# Machine-learning estimates (not calculations)

When magnesium at the beryllium position in BeHgCd₂Te₄ (No. 121) is calculated with ML-r²SCAN+rVV10 with HSE06 band edges (remark: further charges may be stable), the (+/0) level relative to the valence band maximum is 0.0 eV.

When amorphous Si77Al23 oxynitride with 16% N is calculated with ML-DFT-r2SCAN (remark: a learned potential made the glass), the low-frequency dielectric constant is 5.2.

When the (101) O₄CoH₃ surface (No. 140) is calculated with ML-DFT-PBEsol, the electron work function is 5.7 eV.

We ran ML-DFT-HSE06 on carbon at the oxygen position in Sm₂Ti₂O₅S₂ (No. 139) (remark: further charges may be stable; 4f levels left out) and found that its (0/−) level relative to the valence band maximum is 0.7 eV.